Estimated by a model fitted to DFT

{"compound": "film of AcH2(110) on BaAgSb(10-10)", "method": "ML-r2SCAN+rVV10", "remark": "this method failed a lab check: work of separation", "work per unit area to separate the interface into two free surfaces [J/m²]": 0.7}
{"compound": "film of Pd20Te7(11-20) on Ta2O5(110)", "method": "ML-r2SCAN+rVV10", "remark": "this method failed a lab check: work of separation", "work per unit area to separate the interface into two free surfaces [J/m²]": 0.9}